Estimates for ideal, clean interfaces

ML-estimated r²SCAN+rVV10 gives a hexagonal Ta5N6 (0001)/rhombohedral Bi2Te3 (0001) stack (remark: this method failed a lab check: work of separation) an ideal work of separation of 1.74 J m-2. ML-estimated r²SCAN+rVV10 predicts that Pm-3m YPt3(100) on Fm-3m BaSe(100) (remark: this method failed a lab check: work of separation) has an ideal work of separation of 1.39 J m-2.